Surrogate-model predictions

[ML-estimated r2SCAN+rVV10] Fm3̄m MnS(100) with a P6₃/mmc Mo₂GaC(0001) overlayer (remark: this method failed a lab check: work of separation): work of separation = 2.3 J/m²
[ML-estimated r2SCAN+rVV10] I41md NbAs(001) on P4/mmm TiAlN2(001) [rock salt (100)]: work of separation = 2.86 J/m²
[ML-estimated r2SCAN+rVV10] P6₃mc GaN(112̄0) with a Pnnm CrB₄(101) overlayer (remark: this method failed a lab check: work of separation): work of separation = 3.15 J/m²
[ML-estimated r2SCAN+rVV10] Pnma Ir2Si(010) on Fddd Sc2S3(001) (remark: this method failed a lab check: work of separation): work of separation = 1.34 J/m²
[ML-estimated r2SCAN+rVV10] P2₁/c As₂Se₃(010) with a Fm3̄m Li₂Se(110) overlayer: work of separation = 0.39 J/m²
[ML-estimated r2SCAN+rVV10] Pnnm CrB₄(001) with a P6₃/mmc CrSb(0001) overlayer: work of separation = 3.06 J/m²
[ML-estimated r2SCAN+rVV10] Cmcm HfSi₂(010) with a P6̄m2 MoC(101̄0) overlayer: work of separation = 4.21 J/m²
[ML-estimated r2SCAN+rVV10] P63/mmc Ta4AlC3(0001) on Pm-3m HoRh(111): work of separation = 4.08 J/m²